1. orthorhombic BiTi8O7 (010)/trigonal CaMg2Sb2 (0001): ML-r2SCAN+rVV10 interface dipole (ID) -0.06 eV